Rough figures, taken from calculations and perturbed at random

We ran approximate r2SCAN on interstitially diffusing B carrying total charge -1 in Si2N2O (orthorhombic) and found that its migration energy (within the (0 0 1) plane) is 3.6 eV.